Surrogate-model predictions (not simulated directly)

- BaNbO2N [I4cm, tetragonal]: ML-r2SCAN effective mass of electrons 0.55 mₑ
- ordered Na2AuSb0.5As0.5 [Amm2, orthorhombic]: ML-r2SCAN effective mass of electrons 0.215 mₑ
- BeFeO2 [R-3m, rhombohedral]: ML-r2SCAN+U effective mass of electrons 1.05 mₑ
- In2Se5 [I4/m]: ML-r2SCAN+rVV10 effective mass of electrons 0.241 mₑ
- Ca6Co(CN2)2N3 [P21212]: ML-r2SCAN effective mass of electrons 1.17 mₑ
- MgGe2Se5 [C2221, orthorhombic]: ML-r2SCAN+rVV10 effective mass of electrons 0.46 mₑ
- YAuGaS3 [Cmcm, orthorhombic]: ML-r2SCAN effective mass of electrons 0.76 mₑ
- K7SiAg7Te7O30 [P-1, triclinic]: ML-r2SCAN effective mass of electrons 0.52 mₑ
- AgIn(SO3)2 [Pnma, orthorhombic]: ML-r2SCAN effective mass of electrons 0.83 mₑ
- RbKTeO4 [Ama2]: ML-r2SCAN effective mass of electrons 0.66 mₑ
- CsCu2SbCl6 [R3, rhombohedral]: ML-r2SCAN+rVV10 effective mass of electrons 1.20 mₑ
- LiAl5Te8 [P-42m, tetragonal]: ML-r2SCAN, without spin-orbit coupling, over all directions effective mass of electrons 0.44 mₑ
- NaPbNpO5 [C2/c, monoclinic]: ML-r2SCAN effective mass of electrons 7.7 mₑ
- C13H17NO [R3m, rhombohedral]: ML-r2SCAN+rVV10 effective mass of electrons 4.8 mₑ
- Cd2ZnTeSe2 [P3m1, trigonal]: ML-r2SCAN effective mass of electrons 0.104 mₑ
- C12H22BN [P21, monoclinic]: ML-r2SCAN+rVV10 effective mass of electrons 4.6 mₑ
- Rb2IrF6 [P-31m, trigonal]: ML-r2SCAN effective mass of electrons 31 mₑ
- Co2RuF8 [C2/m, monoclinic]: ML-r2SCAN effective mass of electrons 18.2 mₑ
- GaTiAsO6 [P42nm, tetragonal]: ML-r2SCAN+rVV10 effective mass of electrons 1.04 mₑ
- Na6SrBr8 [Fm-3m, cubic]: ML-r2SCAN+rVV10 effective mass of electrons 0.35 mₑ
- MoUO6 [R-3, rhombohedral]: ML-r2SCAN effective mass of electrons 1.53 mₑ
- ordered K3.5Rb0.5CrH7 [R-3, rhombohedral]: ML-r2SCAN effective mass of electrons 1.36 mₑ
- Ba2CaSeO6 [I4/m, tetragonal]: ML-r2SCAN effective mass of electrons 0.59 mₑ
- CsBC3BrF9 [P213]: ML-r2SCAN effective mass of electrons 9.3 mₑ
- CsEu(SO4)2 [P-3, trigonal]: ML-r2SCAN effective mass of electrons 13.8 mₑ
- Zr2VSi18N28 [R3m, rhombohedral]: ML-r2SCAN effective mass of electrons 6.2 mₑ
- SiH31C27NO13 [P-1, triclinic]: ML-r2SCAN+rVV10 effective mass of electrons 11.5 mₑ
- C16H15ClN2O2S [P-1, triclinic]: ML-r2SCAN+rVV10 effective mass of electrons 7.5 mₑ
- CaTi2SnO6 [Pmm2, orthorhombic]: ML-r2SCAN effective mass of electrons 1.72 mₑ
- KLiSeF6 [P312]: ML-r2SCAN effective mass of electrons 2.64 mₑ
- SrLaCuSeS2 [Cmcm, orthorhombic]: ML-r2SCAN+rVV10 effective mass of electrons 0.82 mₑ
- Sr2Ge4TeO12 [P4/nbm, tetragonal]: ML-r2SCAN effective mass of electrons 0.72 mₑ